Formula; Symmetry; Case; Method; Remark; Result
Co2Si2Ge3Pd2S3; P4mm; -; ML-r2SCAN; -; estimated band gap 0.00 eV
P₂O₅–SiO₂–In₂O₃ glass (66.9 mol% P₂O₅, 30.5 mol% SiO₂, 2.5 mol% In₂O₃); -; -; ML-r2SCAN with HSE06's shift; "a learned potential made the glass; this method failed a lab check"; estimated Tauc gap 6.83 eV
MgScGa₃S₇; P2₁; sulfur vacancy defect (v_S), under the most favorable growth conditions for the defect; ML-r2SCAN with HSE06 band edges; further charges may be stable; formation energy with Fermi level in mid gap 1.57 eV
AlSb₃; P6₃/mmc; (303̄1) face; ML-r2SCAN; -; surface energy 0.25 J/m2